Surrogate-model predictions for real and hypothetical materials (not simulated directly).

We ran ML-r2SCAN+rVV10 on scandium boron silicon oxynitride glass (Sc0.82B0.13Si0.05O0.052N0.982) (remark: a learned potential made the glass) and found that its mean bond length is 2.175 Å.
When RbTlCdBr6 (P312) (at 300 K) is calculated with ML-r2SCAN+rVV10, the median free path (heat carriers) is 8.9 nm.
We ran ML-r2SCAN on Pd4Pt8Sn (Pmm2) and found that its reflectance (650 nm) is 72.6 %.
We ran ML-r2SCAN on Ca14La2ZnFeNi7Ir7 (Cmm2) and found that its Poisson ratio is 0.306.